V-terminated 211 MAX-type V2AlC(0001) covered by Pt(111) by ML-r2SCAN+rVV10 (remark: this method failed a lab check) → work of separation 6.1 J/m²
FeB-type TiSi(001) covered by Co(0001) by ML-r2SCAN+rVV10 (remark: this method failed a lab check) → work of separation 3.7 J/m²
andalusite-type Al2SiO5(101) covered by Al3Sc(111) by ML-r2SCAN+rVV10 (remark: this method failed a lab check) → work of separation 0.9 J/m²
MnP-type NiGe(111) covered by Ga(010) by ML-r2SCAN+rVV10 (remark: this method failed a lab check) → work of separation 2.1 J/m²
rutile-type RuO2(101) covered by In(101) by ML-r2SCAN+rVV10 (remark: this method failed a lab check) → work of separation 1.7 J/m²
FeB-type TiSi(210) covered by Ga(010) by ML-r2SCAN+rVV10 (remark: this method failed a lab check) → work of separation 2.1 J/m²
rock salt-type CaO(001) covered by Au(001) by ML-r2SCAN+rVV10 (remark: this method failed a lab check) → work of separation 0.9 J/m²
B-type pentoxide-type Ta2O5(100) covered by Na(110) by ML-r2SCAN+rVV10 (remark: this method failed a lab check) → work of separation 0.9 J/m²